# Estimates from a network trained on simulations for possibly hypothetical materials

We ran ML-DFT (r2SCAN) on Al13 Au9 Sr4 (P-6m2) and found that its bulk modulus is 88 GPa.
We ran ML-r²SCAN+rVV10 on the V<sub>Sc</sub><sup>0</sup> defect in Al2 Fe14 Sc48 Se1 Te7 (Immm) (Sc-rich) and found that its defect formation energy is 0.53 eV.
When Ba2 F2 O2 (C2/m) is calculated with ML-DFT (r2SCAN) (remark: without LO-TO splitting), the top optical phonon is 880 cm⁻¹.
When Sr3AlCrN5 (P-1) is calculated with ML-DFT (r2SCAN), the estimated band gap is 1.53 eV.
When the diamond(110)–Pt<sub>3</sub>Si interface is calculated with ML-DFT (r2SCAN), the interface energy is 3.97 J/m².
We ran ML-GW (G0W0 from r²SCAN) on Ag3 Cl1 O3 Se1 (R3c) and found that its estimated band gap is 2.95 eV.
When Hg3 Rb2 Te4 (C2/c) is calculated with ML-r²SCAN+rVV10, the hole mass is 0.76 m_e.
When B1 P5 Si3 (P6<sub>3</sub>/mmc) is calculated with ML-r²SCAN+rVV10, the energy of formation is 0.00 eV per atom.
When ZnGa<sub>2</sub>O<sub>4</sub>(100) with a Ta<sub>2</sub>B(001) overlayer is calculated with ML-r²SCAN+rVV10 with HSE06 band edges (remark: this method failed a lab check), the electron barrier is 0.47 eV.
When Gd1 O8 Sn1 Ta2 (R-3) is calculated with ML-PBE0 (remark: without LO-TO splitting), the top optical phonon is 872 cm⁻¹.
We ran ML-DFT (r2SCAN) on the (110) surface of O11 Sb1 Ta2 W2 (Fm-3m) and found that its work function is 4.76 eV.
We ran ML-DFT (r2SCAN) on Cd1 Os3 Si4 Zr2 (Imm2) and found that its estimated band gap is 0.00 eV.
We ran ML-r²SCAN+rVV10 on melt-quenched amorphous SiCaON (32.3 at.% Si, 6.6 at.% Ca, 40.9 at.% O and 20.2 at.% N) (remark: a learned potential made the glass) and found that its Young's modulus is 109 GPa.
We ran ML-r²SCAN on a learned potential's paths on Se vacancy diffusion in Ac1 La1 O2 Se1 (I4mm) (ion charge: 1, path: the easiest) and found that its migration barrier is 1.34 eV.
When Rb1 Sn1 (P2<sub>1</sub>2<sub>1</sub>2<sub>1</sub>) is calculated with ML-r²SCAN and r²SCAN+rVV10, the electronic permittivity is 8.3.
We ran ML-r²SCAN+rVV10 on Cs3 K2 P3 Sn1 (Cmce) (calculated at 300 K) and found that its isotopically pure lattice thermal conductivity is 0.54 W/(m K).
We ran ML-DFT (r2SCAN) on the (10-3) surface of Ge1 Te1 Zr2 (Pm) and found that its work function is 3.82 eV.
When Zn0.875Mg0.125S0.0625Te0.9375/GaSb on ZnTe(001) is calculated with ML-HSE06+SOC (remark: this method failed a lab check), the hole barrier from the first layer into the second is -0.87 eV.
When the (010) surface of Ag1 As7 In32 P24 (Cmm2) is calculated with ML-r²SCAN+rVV10, the surface energy is 0.77 J/m².
We ran ML-r²SCAN with HSE06 band edges on the Mg<sub>Tm</sub> defect in Ag1 Se2 Tm1 (P2<sub>1</sub>2<sub>1</sub>2<sub>1</sub>) (remark: further charges may be stable; 4f levels left out) and found that its transition level above valence band (0/-1) is 0.03 eV.
When C3 Fe7 O27 P3 (P2<sub>1</sub>/m) is calculated with ML-r²SCAN+U, the mean electron mass is 21.1 electron masses.
When Ba2Sr6AlSi3O16 (P-1) is calculated with ML-r²SCAN+U, the energy of formation is -3.24 eV per atom.
We ran ML-DFT (r2SCAN) on the V<sub>S</sub><sup>0</sup> defect in H1 K3 S2 (P2<sub>1</sub>/c) (S-rich) and found that its defect formation energy is 2.05 eV.
We ran ML-r²SCAN with hybrid band edges on the a-GeTe<sub>2</sub>–InGaAs<sub>2</sub> interface (remark: a learned potential made the glass; this method failed a lab check) and found that its electron barrier is 1.43 eV.
We ran ML-RPBE on the (109) surface of Ni4 Ru5 (I4/mmm) and found that its adsorption energy of N by RPBE is -0.65 eV.
When Cr4 Sc1 Ti1 (I-4m2) is calculated with ML-DFT (r2SCAN), the bulk modulus is 76 GPa.
We ran ML-RPBE on the (011) surface of Cu6 Mg1 Pt11 U1 (Immm) and found that its adsorption energy of S by RPBE is -1.40 eV.
When ordered GaSb<sub>0.75</sub>As<sub>0.25</sub> (P-43m) is calculated with ML-r²SCAN+rVV10, the mean linear thermal expansion at 300 K is 6.6 ppm/K.
When Hg0.125Zn0.875Se/Zn0.4375Cd0.1875Mg0.375S0.375Se0.625 on Hg0.0625Zn0.9375Se(001) is calculated with ML-HSE06+SOC (remark: this method failed a lab check), the electron barrier from the first layer into the second is 0.28 eV.
We ran ML-r²SCAN+rVV10 on melt-quenched amorphous Ga–Ge–S (23 at.% Ga, 11 at.% Ge and 66 at.% S) (remark: a learned potential made the glass) and found that its formation energy is -0.45 eV/atom.
We ran ML-r²SCAN+rVV10 with HSE06 band edges on RbF(100) deposited on CaMg<sub>2</sub>As<sub>2</sub>(0001) and found that its valence offset (film less substrate) is -6.15 eV.
We ran ML-DFT (r2SCAN) on platinum disulfide (PtS<sub>2</sub>) (Fd-3m) (temperature: 300) and found that its mean lattice thermal conductivity with one isotope of each element at 300 K by the Boltzmann equation in r2SCAN is 44 W/(m K).